A fitted model's guesses (not first-principles results).

Within ML-r2SCAN+U and HSE06, BiMnInO6 (P-31c) is found to have a static dielectric constant of 15.5.
Within ML-r2SCAN and PBEsol+U, trigonal Ga5CuSeS7 (P3m1) is found to have a static dielectric constant of 10.3.
rhombohedral copper(II) stannate (R-3) was studied in ML-r2SCAN and HSE06, where its static dielectric constant equals 8.8.
orthorhombic GaCu2SiSe4 (Cmm2) was studied in ML-r2SCAN+rVV10, where its static dielectric constant equals 10.9.
Within ML-r2SCAN meta-GGA, Cs2TlGe3F9 (P1) is found to have a static dielectric constant of 9.0.
rhombohedral cadmium selenide (R3m) was studied in ML-r2SCAN and r2SCAN+rVV10, where its static dielectric constant equals 9.7.
cubic cesium hexachlorotellurate (Fm-3m) was studied in ML-r2SCAN and r2SCAN+rVV10, where its static dielectric constant equals 6.30.
monoclinic KPaGa3Sb4P (Cc) was studied in ML-r2SCAN and r2SCAN+rVV10, where its static dielectric constant equals 18.6.
monoclinic NaCo2O4 (P2_1/m) was studied in ML-r2SCAN+U and HSE06, where its static dielectric constant equals 9.2.
ZrSi2N4 (P21/c) was studied in ML-r2SCAN meta-GGA, where its static dielectric constant equals 18.0.
hexagonal diarsenic pentoxide (P6_3/mmc) was studied in ML-r2SCAN meta-GGA, where its static dielectric constant equals 9.0.
Rb2KMnF6 (I4/m) was studied in ML-r2SCAN+U and HSE06, where its static dielectric constant equals 7.0.